{"formula": "LiYb2Cl5", "sg": "C2/c", "xc": "ML-r²SCAN", "T_D derived from the average phonon frequency [K]": 289}
{"formula": "SrNb3O8", "sg": "Cm", "xc": "ML-r2SCAN+U", "stiffness coefficient c12 [GPa]": 91}